Estimates for ideal, clean interfaces

film of Cu<sub>3</sub>Au(110) [Pm-3m] on Fe<sub>4</sub>N(111) [Pm-3m] / ML-predicted r²SCAN+rVV10 / work of separation per unit area 3.3 J m-2
film of CaTi<sub>2</sub>O<sub>4</sub>(001) [Cmcm] on YAg(110) [Pm-3m] / ML-predicted r²SCAN+rVV10 / work of separation per unit area 1.87 J m-2
film of InSb(100) [F-43m] on CdZnTe<sub>2</sub>(100) [P-4m2] [zincblende (110)] / ML-predicted r²SCAN+rVV10 / work of separation per unit area 0.5 J m-2
film of ScNi<sub>2</sub>(110) [Fd-3m] on PbTiO<sub>3</sub>(100) [P4mm] / ML-predicted r²SCAN+rVV10 (remark: this method failed a lab check: work of separation) / work of separation per unit area 2.93 J m-2
film of Ni<sub>2</sub>Si(101) [Pnma] on Dy(10-10) [P6<sub>3</sub>/mmc] / ML-predicted r²SCAN+rVV10 / work of separation per unit area 3.57 J m-2
film of Li(100) [Im-3m] on LuS(100) [Fm-3m] / ML-predicted r²SCAN+rVV10 / work of separation per unit area 0.88 J m-2
Mo(110) on TaN(10−11) (ε-TaN structure) / ML-predicted r²SCAN+rVV10 (remark: this method has passed no lab check, and failed one on pairs that react) / interface separation energy 4.12 J m-2
film of Fe(110) [Im-3m] on BeTe(110) [F-43m] / ML-predicted r²SCAN+rVV10 (remark: this method failed a lab check: work of separation) / work of separation per unit area 1.64 J m-2
film of Li<sub>3</sub>P(10-10) [P6<sub>3</sub>/mmc] on SrCuAs(10-12) [P6<sub>3</sub>/mmc] / ML-predicted r²SCAN+rVV10 / work of separation per unit area 0.77 J m-2
Cmc21 WP2(111) on Pnnm PtGe2(010) / ML-predicted r²SCAN+rVV10 / work of separation per unit area 2.25 J m-2
film of RhSi(111) [P2<sub>1</sub>3] on PtIn<sub>2</sub>(111) [Fm-3m] / ML-predicted r²SCAN+rVV10 / work of separation per unit area 2.31 J m-2
film of NbC(100) [Fm-3m] on NbTe<sub>2</sub>(20-1) [C2/m] / ML-predicted r²SCAN+rVV10 / work of separation per unit area 0.94 J m-2
film of Pa(101) [I4/mmm] on LiGa(100) [Fd-3m] / ML-predicted r²SCAN+rVV10 / work of separation per unit area 2.73 J m-2
film of IrSi(101) [Pnma] on Y<sub>2</sub>SiO<sub>5</sub>(11-1) [C2/c] / ML-predicted r²SCAN+rVV10 (remark: this method failed a lab check: work of separation) / work of separation per unit area 1.31 J m-2
film of Nb<sub>3</sub>Si<sub>2</sub>(110) [P4/mbm] on Y<sub>2</sub>GeO<sub>5</sub>(20-1) [C2/c] / ML-predicted r²SCAN+rVV10 (remark: this method failed a lab check: work of separation) / work of separation per unit area 2.3 J m-2
film of Ag<sub>2</sub>SiO<sub>3</sub>(001) [P2<sub>1</sub>2<sub>1</sub>2<sub>1</sub>] on TiS<sub>3</sub>(001) [P2<sub>1</sub>/m] / ML-predicted r²SCAN+rVV10 / work of separation per unit area 0.51 J m-2
film of HfRu(110) [Pm-3m] on MoGe<sub>2</sub>(001) [Pnma] / ML-predicted r²SCAN+rVV10 / work of separation per unit area 3.8 J m-2
film of Au(100) [Fm-3m] on Co<sub>2</sub>MnSi(111) [Fm-3m] / ML-predicted r²SCAN+rVV10 / work of separation per unit area 3.18 J m-2
film of YIr<sub>2</sub>(100) [Fd-3m] on LaBO<sub>3</sub>(100) [Pnma] / ML-predicted r²SCAN+rVV10 (remark: this method failed a lab check: work of separation) / work of separation per unit area 1.38 J m-2
film of Cr(100) [Im-3m] on Bi<sub>2</sub>O<sub>3</sub>(010) [P2<sub>1</sub>/c] / ML-predicted r²SCAN+rVV10 (remark: this method failed a lab check: work of separation) / work of separation per unit area 1.29 J m-2
P63/mmc NiAs(10-10) on Pm-3m LaPb3(100) / ML-predicted r²SCAN+rVV10 / work of separation per unit area 1.68 J m-2
film of NiB(010) [Cmcm] on Ga<sub>4</sub>GeO<sub>8</sub>(001) [C2/m] / ML-predicted r²SCAN+rVV10 (remark: this method failed a lab check: work of separation) / work of separation per unit area 1.38 J m-2
film of VB(010) [Cmcm] on ThTe(110) [Pm-3m] / ML-predicted r²SCAN+rVV10 / work of separation per unit area 2.73 J m-2
film of Cu<sub>3</sub>Sn(001) [Pmmn] on SrNb<sub>2</sub>O<sub>6</sub>(101) [P2<sub>1</sub>/c] / ML-predicted r²SCAN+rVV10 (remark: this method failed a lab check: work of separation) / work of separation per unit area 0.76 J m-2
La(001)–W<sub>2</sub>C(101) (ζ-Fe2N type) interface / ML-predicted r²SCAN+rVV10 (remark: this method has passed no lab check, and failed one on pairs that react) / interface separation energy 3.29 J m-2
film of NiO(100) [Fm-3m] on B<sub>6</sub>P(10-11) [R-3m] / ML-predicted r²SCAN+rVV10 / work of separation per unit area 1.39 J m-2
film of FePd(101) [P4/mmm] on WSi<sub>2</sub>(110) [I4/mmm] / ML-predicted r²SCAN+rVV10 / work of separation per unit area 3.84 J m-2
Nb(110) on MoC(10−10) (tungsten carbide structure) / ML-predicted r²SCAN+rVV10 (remark: this method has passed no lab check, and failed one on pairs that react) / interface separation energy 5.99 J m-2
TiAl(101)–NaTaO<sub>3</sub>(010) (orthorhombic perovskite type) interface / ML-predicted r²SCAN+rVV10 (remark: this method failed a lab check: a work of adhesion's change between two substrates) / interface separation energy 0.96 J m-2
film of SrNb<sub>4</sub>O<sub>6</sub>(001) [P4/mmm] on Co<sub>2</sub>FeAl(100) [Fm-3m] / ML-predicted r²SCAN+rVV10 / work of separation per unit area 2.87 J m-2
film of ScSe(100) [Fm-3m] on GaAs(100) [F-43m] / ML-predicted r²SCAN+rVV10 (remark: this method failed a lab check: work of separation) / work of separation per unit area 1.24 J m-2
film of PbTiO<sub>3</sub>(100) [Pm-3m] on GaSb(100) [F-43m] / ML-predicted r²SCAN+rVV10 / work of separation per unit area 0.99 J m-2